Estimates, from a fitted model

Columns: ML-estimated shear modulus G [gigapascals]; ML-estimated Young's modulus [gigapascals]; ML-estimated thermal conductivity κ [W/(m K)]; ML-estimated Debye temperature θ_D [K]; ML-estimated T_m [K]
BaH4SO6: 12.9 33 1.08 292 714
TlP3F18: 7.1 18 1.14 197 321
Al2Ba3Ge3O12 [Ia-3d]: 63 160 3.36 468 1824
cubic ZrC0.9O0.1 [Fm-3m, No. 225]: 168 400 27.1 680 3497
dichromium carbide: 136 330 10.1 662 1942
intermetallic DyAl3Cu3: 62 160 49.2 399 1374
barium silver fluoride (BaAgF3): 17.7 46 1.19 224 1077
Ag6CrH12: 16.3 45 4.06 251 577
VCr2: 88 230 41.0 534 2000
BaTm2O4: 67 170 2.33 376 2382
Mn0.94Ti0.06: 81 200 5.6 447 1526
orthorhombic As4N6O [Pnnm, No. 58]: 28.5 73 7.4 331 757
SnGe0.6Si2.4Te4: 15.5 39 0.92 190 828
Ba3Fe4Ge6BiO21: 36.4 90 1.87 349 1546
intermetallic Pr0.3Nd0.7: 15.4 40 9.1 156 1171
Ho2GeO5: 55 140 3.50 383 2169
intermetallic Ru0.89Au0.11: 156 400 65 461 2242
intermetallic MgIn2: 11.5 31 69 176 665
niobium manganese germanide (Nb2MnGe): 100 260 13.2 437 1972
intermetallic Fe0.99Ni0.01: 79 200 79 463 1749
barium copper antimonide (BaCuSb): 31.4 76 2.58 250 1342